Formula & Symmetry & System & Theory & Remark & Result \\
\hline
RbPrSe2 (10-14) contacted by Ag (111) & - & - & ML-r2SCAN+rVV10 with HSE06 band edges & this method failed a lab check; 4f levels left out & electron barrier 0.64 eV \\
Pm-3m PrHg(111) on P-3m1 La2O3(0001) & - & - & ML-r2SCAN+rVV10 with HSE06 band edges & this method failed a lab check; 4f levels left out & electron barrier 1.17 eV \\
Sc2CoAuSn2 & Pmc21 & (010) surface & ML-r2SCAN+rVV10 & - & surface energy 1.48 J/m2 \\
Hf3GeC2 & P6_3/mmc & Hf diffusing interstitially, path: the easiest & ML-r2SCAN on a learned potential's paths & - & migration barrier 1.43 eV \\